Estimated by a model fitted to DFT

formula & method & remark & result \\
\hline
film of tetragonal WSi$_{2}$(110) on rhombohedral Sb(0001) & estimated r2SCAN+rVV10 & - & ideal work of separation (W$_{sep}$) 1.85 J m-2 \\
Cu(111)/B-terminated CuAl2-type Ta$_{2}$B(001) stack & estimated r2SCAN+rVV10 & this method has passed no lab check, and failed one on pairs that react & separation work 3.68 J m-2 \\
film of cubic LaNi$_{2}$(110) on hexagonal Cd(0001) & estimated r2SCAN+rVV10 & - & ideal work of separation (W$_{sep}$) 2.01 J m-2 \\
film of hexagonal Pd$_{2}$Ge(10-10) on monoclinic ScNbO$_{4}$(11-1) & estimated r2SCAN+rVV10 & this method failed a lab check: work of separation & ideal work of separation (W$_{sep}$) 0.92 J m-2 \\
film of fcc Au(100) on columbite MgNb$_{2}$O$_{6}$(100) & estimated r2SCAN+rVV10 & this method failed a lab check: work of separation & ideal work of separation (W$_{sep}$) 0.75 J m-2 \\
Fm-3m TbN(100) on R-3m Bi2Se3(0001) & estimated r2SCAN+rVV10 & - & ideal work of separation (W$_{sep}$) 0.61 J m-2 \\
Pm-3m HoTl(110) on Cmcm TlI(001) & estimated r2SCAN+rVV10 & this method failed a lab check: work of separation & ideal work of separation (W$_{sep}$) 0.88 J m-2 \\
film of tetragonal W$_{5}$Si$_{3}$(100) on rock-salt NaH(100) & estimated r2SCAN+rVV10 & this method failed a lab check: work of separation & ideal work of separation (W$_{sep}$) 1.62 J m-2 \\